# Values estimated by a neural network for possibly hypothetical materials (not calculations)

[an ML model of a dielectric-dependent hybrid+SOC] β-Al1.25In0.5Ga0.25O3/β-Al1.5In0.25Ga0.25O3 on β-Al0.5Ga1.5O3(001) (remark: this method failed a lab check): valence band offset ΔE_v (positive if lower in β-Al₁.₅In₀.₂₅Ga₀.₂₅O₃) = 0.24 eV
[ML-HSE06+SOC] CdₓMg₁₋ₓS (x = 0.125)/AlₓGa₁₋ₓAs (x = 0.5625) heterostructure on GaAs(001) (remark: this method failed a lab check): conduction band offset ΔE_c (positive if lower in Cd₀.₁₂₅Mg₀.₈₇₅S) = 0.15 eV
[ML-r2SCAN] Ta₄Ba₉Rb₄P₂O₂₆ in C2/m, no. 12: average electron effective mass = 1.32 m_e
[ML-r2SCAN with hybrid band edges] a-Al₀.₉Hf₀.₁O₁.₅₅ in contact with 1L-WSe₂ (remark: a learned potential made the glass; this method failed a lab check): conduction band offset ΔE_c (positive if lower in WSe₂) = 1.43 eV
[ML-r2SCAN with HSE06's shift] amorphous Al₂₉Ge₇.₆Zr₁.₅O₆₁.₈ (remark: a learned potential made the glass; this method failed a lab check): predicted Tauc gap energy E_T = 5.01 eV
[ML-r2SCAN] Bi₂SbO₆ in P4₂/mnm, no. 136 (remark: without LO-TO splitting): top zone-centre optical mode = 637 cm-1
[ML-r2SCAN+rVV10] Sn(100) on MgF₂(101) (remark: this method failed a lab check): ideal work of separation (W_sep) = 0.32 J/m^2
[ML-r2SCAN] a-ZrO₂ with a W₃Si metal gate (remark: a learned potential made the glass; this method failed a lab check): effective work function (EWF) = 4.11 eV